Machine-learning estimates for real and hypothetical materials (not simulated directly)

compound  space group  case  method  remark  result
In0.5625Al0.4375As0.6875Sb0.3125/In0.125Al0.5Ga0.375Sb on GaSb(110)  -  -  ML-HSE06 with spin–orbit coupling  this method failed a lab check  hole barrier from the first layer into the second -0.4 eV
intermetallic Fe16CuPt2Rh9  #143  -  ML-r²SCAN  -  predicted band gap 0.0 eV
nickel manganese strontium oxide NiMn2SrO6  #1  -  ML-r2SCAN+U and HSE06  -  static dielectric constant 14
gallium indium oxide GaInO3  #12  -  ML-r2SCANh  -  static dielectric constant 10
double-layer Nb2RbS4  -  -  ML-r2SCAN+rVV10  this method failed a lab check  work of separation 0.35 J/m²
Am2AgAuBr4Cl10  #15  (131) slab  ML-r²SCAN  -  surface energy 0.1 J/m2
silver palladium fluoride Ag3PdF8  #1  -  ML-PBEsol+U  without LO-TO splitting  highest zone-center phonon frequency 551 cm-1
Mg9Nb3Fe3CoSi16  #146  -  ML-r²SCAN  -  shear modulus 75 GPa
Zn0.625Cd0.375S0.375Te0.625/In0.5Al0.1875Ga0.3125As heterojunction (substrate: GaAs0.4375Sb0.5625(110))  -  -  ML-HSE06 with spin–orbit coupling  this method failed a lab check  hole barrier from the first layer into the second -0.2 eV
Sm3AsP2  P-3m1  (10-12) surface  ML-r²SCAN  -  surface energy 0.8 J/m2
ordered Mg0.8Zn0.2Rh  #123  (212) slab  ML-r²SCAN  -  adsorption energy of H by r2SCAN -0.9 eV
amorphous Zr0.41Ba0.38Hf0.21O1.62  -  -  ML-r2SCAN with HSE06's shift  a learned potential made the glass; this method failed a lab check  predicted Tauc gap 5.2 eV
intermetallic TiAl15Ru7Pt  #160  -  ML-PBEsol with spin–orbit coupling  -  phonon-limited resistivity at 300 K 50 μΩ cm
CoPd5Sb3  Amm2  (102) surface  ML-r²SCAN  -  work function 4.6 eV
intermetallic W2Pd3  #139  (001) slab  ML-RPBE  -  adsorption energy of H by RPBE -0.1 eV
RbNdP4O12  P21/c  -  ML-r²SCAN  -  mean electron effective mass 0.6 m_e